Learned estimates of DFT results:

- glassy Co58B23Nb19: ML-r2SCAN (remark: a learned potential made the glass) formation energy -0.07 eV/atom
- Mn3In3SnO12 (space group P2/m): ML-r2SCAN bulk modulus 196 GPa
- film of TcZr on amorphous Al2O3: ML-r2SCAN (remark: a learned potential made the glass) unrelaxed work of separation 3.11 J/m²
- Mn2VY (space group P42mc): ML-r2SCAN plasma frequency 2.62 eV
- P5ScTi4 (space group P63/mmc): ML-r²SCAN+rVV10 plasma frequency 2.86 eV
- β-Al0.75Ga1.25O3/β-Al1.5In0.25Ga0.25O3 on β-AlIn0.5Ga0.5O3(010): an ML model of a dielectric-dependent hybrid + spin-orbit coupling (remark: this method failed a lab check) electron barrier from the first layer into the second 0.21 eV
- Si0.82Zr0.18O0.839N0.774 glass: ML-r²SCAN+rVV10 (remark: a learned potential made the glass) formation energy -2.07 eV/atom
- BaKO6ScW (space group P4/nmm), (100)-oriented surface: ML-r2SCAN surface energy 1.12 J/m2
- In2O5Ti (space group Cmcm), Si at the In position (SiIn): ML-r²SCAN with HSE06 band edges (remark: further charges may be stable) transition level above valence band (+1/0) 3.66 eV
- Zn0.68Si0.32O1.096N0.149 glass: ML-r²SCAN+rVV10 (remark: a learned potential made the glass) Young's modulus 92 GPa
- NaH17C7N4 (space group C2221): ML-r²SCAN+rVV10 (remark: without LO-TO splitting) top optical phonon 3410 cm-1
- BN (space group Fm-3m), N vacancy: ML-DD-RSH-CAM (remark: further charges may be stable) transition level above valence band (+1/0) 4.30 eV